Estimated by a model fitted to DFT

Compound  Symmetry  System  Method  Result
rutile stannic oxide  -  diffusion of interstitial vanadium, 2+ charge state  ML-predicted r2SCAN  migration barrier 0.95 eV
HfO2  -  interstitial Mn, q = +2, polar orthorhombic  surrogate r2SCAN  migration barrier 2.78 eV
SiC  -  Co(i)(+1), 3C  ML-estimated HSE06  migration barrier 2.78 eV
zinc-blende ZnSe  -  interstitial Co atom, q = +1  ML-r2SCAN  migration barrier 0.53 eV
tetragonal ZrO2  -  vacancy-mediated Nb_Zr (V_Zr partner) in the -3 charge state  surrogate HSE06  long-range migration barrier 3.44 eV
β-Ga2O3  -  interstitially diffusing W with charge +2  ML-estimated HSE06  long-range migration barrier 1.44 eV
rutile TiO2  -  Ti-site Ta with an adjacent Ti vacancy with charge -3  ML-predicted HSE06  energy barrier for diffusion (excluding formation) 2.44 eV
WS2  -  interstitially diffusing Cl, q = -1, bulk 2H  ML-predicted r2SCAN  long-range migration barrier 0.77 eV
AlAs  -  vacancy-mediated Ta_Al (V_Al partner) in the -1 charge state, zinc-blende  ML-estimated r2SCAN  long-range migration barrier 2.06 eV
zinc-blende ZnS  -  Re_int in charge state +2  ML-r2SCAN  migration barrier 1.04 eV
TiSi2  Fddd  Al migration by the vacancy mechanism, C54, on Si's site, paired with a vacancy of Si  estimated r2SCAN  long-range migration barrier 1.04 eV
Sc2O3  Ia-3  Cd_int in the +2 charge state, bixbyite  estimated r2SCAN  hopping barrier for long-range diffusion 1.29 eV